Every entry in this file is a machine-learned estimate of what the listed functional would return, not a calculated or measured result. Some random noise has been added.

According to ML-HSE06, the pair binding energy (neutral charge states, negative if unbound) for a pair of adjacent defects in SiGe, ordered as zinc blende (the real alloy is random) comprising a single Li interstitial and Nb at an interstitial site equals about 1.0 eV.
Evaluating the neutral-pair binding energy (positive when the pair is more stable than its separate neutral parts) for a defect pair in cubic BN with Ru at an interstitial site next to Ni substituting for B with ML-HSE06 gives about 2.7 eV.
This section concerns C at an interstitial site at the interface between YGe and Si(111) (remark: an idealized interface), whose solute segregation energy (energy with the dopant at its preferred interface site less that with it in the semiconductor) in ML-r2SCAN is -2.3 eV.
For a vacancy whose nearest neighbours include one C and one Sn in silicon, we find the ML-HSE06 total association energy (energy released when the vacancy and all dopants come together, all species neutral) to be about 1.7 eV.
Going by ML-r2SCAN, the relaxed work of separation for Cu(001) in contact with litharge-type SnO(001) across an interface containing Al at 1/4 monolayer coverage (remark: not checked against measurements) should be about 0.7 J/m2.
For the Co interstitial held at a single CV defect in germanium, the incremental binding energy (separate cluster and interstitial minus the combined complex, all neutral) at the ML-HSE06 level of theory is about 3.4 eV.
